ML-r²SCAN gives trigonal V₉In₃Pd₂ [P3̄m1] a Drude plasma energy ħΩ_p of 1.65 eV. ML-r²SCAN+U gives monoclinic MnP₂O₆ [C2/c] an effective mass of holes of 15.9 mₑ.